Estimated by a model fitted to DFT

ML-r2SCAN+rVV10 predicts that LiPb (11-20) on top of copper dialuminide (110) has a work of separation of 1.31 J/m².
ML-r2SCAN+rVV10 predicts that Ama2 Sr2GeSe4(010) on Fm-3m Rb2PbCl6(110) has a work of separation of 0.76 J/m².
ML-r2SCAN+rVV10 gives iridium oxide (110) on top of tantalum carbide (100) a work of separation of 2.94 J/m².
ML-r2SCAN+rVV10 gives Ni2In3 (01-11) on top of Ba5Sb4 (100) (remark: this method failed a lab check: work of separation) a work of separation of 1.3 J/m².
ML-r2SCAN+rVV10 gives barium nickelate (10-10) on top of cesium lead fluoride (100) a work of separation of 0.57 J/m².
ML-r2SCAN+rVV10 predicts that Pm-3m TbMg(100) on R-3c Fe2O3(10-11) (remark: this method failed a lab check: work of separation) has a work of separation of 4.03 J/m².
ML-r2SCAN+rVV10 gives R-3 MgPSe3(0001) on 4H SiC(0001)A a work of separation of 0.86 J/m².
ML-r2SCAN+rVV10 predicts that Pd7Se4 (010) on top of barium iodide (100) (remark: this method failed a lab check: work of separation) has a work of separation of 0.65 J/m².
ML-r2SCAN+rVV10 gives P63/mcm Hf5Ge3(10-10) on Cmc21 Bi2GeO5(110) (remark: this method failed a lab check: work of separation) a work of separation of 3.63 J/m².
ML-r2SCAN+rVV10 gives titanium aluminum carbide 312 (0001) on top of aluminum arsenide (111)A (remark: this method failed a lab check: work of separation) a work of separation of 3.05 J/m².
ML-r2SCAN+rVV10 gives P-43m Cu3VS4(100) on Pa-3 SrN2O6(100) a work of separation of 0.45 J/m².
ML-r2SCAN+rVV10 gives Fm-3m LaS(100) on P63/mmc PdTe(10-10) a work of separation of 1.52 J/m².
ML-r2SCAN+rVV10 gives lanthanum tristannide (110) on top of silver iodide (110) (remark: this method failed a lab check: work of separation) a work of separation of 1 J/m².
ML-r2SCAN+rVV10 predicts that copper germanium telluride (010) on top of Pt3Ge2 (100) has a work of separation of 1.57 J/m².
ML-r2SCAN+rVV10 predicts that chromium antimonide (0001) on top of pentatitanium trisilicide (10-11) has a work of separation of 2.97 J/m².
ML-r2SCAN+rVV10 gives silicon (110) on top of iron diarsenide (010) a work of separation of 2.48 J/m².